ML estimates (not first-principles results)

Task: estimate the ML-DFT-r2SCAN result for SrPaMoO$_6$ (space group No. 15).
Answer: m$_h$* 9.6 m_e

Q: What does ML-DFT-r2SCAN give for the Y$_6$Zn$_2$Sb (010) surface (space group No. 71)?
A: The surface energy per unit area is 1.07 J/m2.

Q: What does ML-r2SCAN+U+rVV10 give for Sc$_2$MoO$_4$(SeO$_3$) (space group No. 14)?
A: The E$_{form}$ is -2.61 eV per atom.

Task: estimate the ML-r2SCAN+rVV10 result for ZrCd$_7$NiPt$_7$Br$_{48}$ (space group No. 12) (for T = 300 K).
Answer: κ$_{lat}$ without phonon-isotope scattering 0.61 W m-1 K-1

Q: What does ML-r2SCAN+U on a learned potential's paths give for oxygen vacancy (V$_{O}$) diffusion in Ni$_2$ScSbO$_6$ (space group No. 146) (ion charge: -2, path: the easiest)?
A: The migration barrier is 1.24 eV.

Task: estimate the ML-DFT-r2SCAN result for amorphous SiO2/HfO2 with an oxide layer of 50% Sn and 50% Sr (remark: a learned potential made the glass; this method failed a lab check; the HfO2 is largely crystalline).
Answer: V$_t$ shift -0.634 V

Task: estimate the ML-DFT-r2SCAN result for FeScGaIrO$_6$ (space group No. 157).
Answer: bulk elastic modulus 206 GPa

Task: estimate the ML-DFT-r2SCAN result for an amorphous SiO$_2$/HfO$_2$ stack with an oxide layer whose cations are 75% praseodymium and 25% sodium (remark: a learned potential made the glass; this method failed a lab check; the HfO2 is largely crystalline).
Answer: V$_t$ shift -0.948 V

Task: estimate the ML-r2SCAN with HSE06 band edges result for BeCu on GaP(110) (remark: this method failed a lab check).
Answer: Φ$_{Bn}$ 1.20 eV

Q: What does ML-DFT-r2SCAN give for RhPt3Ga2 (space group Pmc21)?
A: The plasma frequency is 3.17 eV.

Q: What does ML-HSE06+D3 give for NaGaTe2 (space group I-42d)?
A: The estimated band gap E$_g$ is 2.32 eV.

Task: estimate the ML-r2SCAN with HSE06 band edges result for an Ir/3C-SiC(100) Schottky contact (remark: this method failed a lab check).
Answer: Φ$_{Bn}$ 0.85 eV